At the ML-DFT (r2SCAN) level, Ti0.41Al0.22Zr0.21La0.16Ox glass (remark: a learned potential made the glass) shows a static relative permittivity of 21.9.

According to ML-r2SCAN+U+rVV10, NiTi(PO4)2 (P21/c) has a formation energy from the elements of -2.51 eV atom⁻¹.

At the ML-r2SCAN+rVV10 level, C7H18N2 (Cmc21, #36) shows a CBM effective mass of 1.54 m_0.

According to ML-r2SCAN+rVV10 with HSE06 band edges, the VTe2/1L-arsenene junction (remark: this method failed a lab check) has an n-type Schottky barrier of 1.19 eV.

According to ML-r2SCAN+rVV10, a (11-1) slab of Ba2CeZrS6 (P21/c, #14) has an ionization potential of 5.52 eV.

At the ML-DFT (r2SCAN) level, ScB3S4 (P-3, #147) (remark: without LO-TO splitting) shows an ω_max(Γ) of 950 cm⁻¹.

According to ML-HSE06 with spin–orbit coupling, the InN/Al0.625In0.375N heterojunction, strained to Al0.625Ga0.375N (10−10) (remark: this method failed a lab check) has a valence band discontinuity ΔEv (positive if higher in InN) of 0.77 eV.

At the ML-DFT (r2SCAN) level, a (0001) slab of Pd3Te8 (R-3, #148) shows a surface energy per unit area of 0.28 J/m^2.

According to ML-DFT (r2SCAN), Cs4ScAl3F16 (P-1) has a formation energy from the elements of -3.74 eV atom⁻¹.

According to ML-r2SCAN+rVV10 with HSE06 band edges, the TaS3(10-2) (P21/m)/HfZrO4(101) (P-1) [baddeleyite (-101)] interface (remark: this method failed a lab check) has an n-type Schottky barrier of 2.69 eV.

According to ML-r2SCAN+rVV10, Cr(110) on a LaGaO3(120) substrate (remark: this method failed a lab check) has a W_sep of 2.25 J/m^2.

According to ML-r2SCAN and r2SCAN+rVV10, Ba4PtS3 (Pm-3m, #221) has a static dielectric constant ε0 of 16.2.

According to an ML model of a dielectric-dependent hybrid with spin–orbit coupling, the SrSnO3/SrTiO3 heterojunction, strained to Ba0.5Pb0.5Zr0.5Sn0.5O3 (001) (remark: this method failed a lab check) has a valence band discontinuity ΔEv (positive if higher in SrSnO3) of -0.96 eV.

At the ML-r2SCAN+rVV10 with HSE06 band edges level, the Ir(111) (Fm-3m)/Ba2PdF6(111) (Cmce) interface, fit 2 (remark: this method failed a lab check) shows an n-type Schottky barrier of 2.08 eV.

At the ML-DFT (r2SCAN) level, Y2GeO5 (P-1, #2) shows a lattice contribution to the thermal conductivity at 300 K (directional average, single isotope per element, r2SCAN + BTE) of 4.4 W/mK.

At the ML-r2SCAN+rVV10 with HSE06 band edges level, the PtTe(0001) (R-3m)/BeS(110) (F-43m) interface (remark: this method failed a lab check) shows an n-type Schottky barrier of 1.73 eV.

According to ML-r2SCAN+rVV10, the Sb(0001)/1L-SnSe junction has an unrelaxed work of adhesion of 0.37 J/m^2.

According to ML-DFT (r2SCAN), Cs3Y2RuO6 (Cmcm, #63) has a predicted energy gap of 0.68 eV.

At the ML-r2SCAN+rVV10 level, Hf0.46In0.41W0.13Ox glass (remark: a learned potential made the glass) shows a modulus of elasticity of 111 GPa.

At the ML-r2SCAN+rVV10 level, a bilayer of AgBiP2S6 (remark: this method failed a lab check) shows a work of separation W_sep of 0.267 J/m^2.

According to ML-r2SCAN on a learned potential's paths, migration of the O vacancy in pseudobrookite-type Ti3O5 (ion charge: 2, path: the easiest) has a migration barrier Em of 0.94 eV.

According to ML-DFT (r2SCAN), W0.45Si0.35Ti0.2Ox glass (remark: a learned potential made the glass) has a static relative permittivity of 8.4.

At the ML-DFT (r2SCAN) level, amorphous Si53Mg47 oxynitride with 5% N (remark: a learned potential made the glass) shows a form. energy of -2.82 eV atom⁻¹.

At the ML-DFT (r2SCAN) level, Si6AlGe (Pm-3, #200) shows a predicted energy gap of 0.00 eV.